Machine-learning estimates

A Sb-on-La antisite in La3SbS6 [No. 36] was studied in ML-DD-RSH-CAM (remark: further charges may be stable), where its (0/+) donor level above the valence band equals 0.5 eV.